Output of a DFT surrogate for possibly hypothetical materials (not simulated directly)

SrAgGa (space group C2/m)
functional: ML-r2SCAN meta-GGA
plasma energy ħω_p: 3.66 eV

Zr15Rh16Sn16Sb (space group #217)
functional: ML-r2SCAN meta-GGA
rigidity modulus: 55 GPa

Fe2RuGaC (space group #12)
functional: ML-HSE06 hybrid DFT
predicted band-gap energy: 0.00 eV

Hf5CSb3 (space group P63/mcm), (0001) surface
functional: ML-GGA-PBEsol
workfunction: 3.47 eV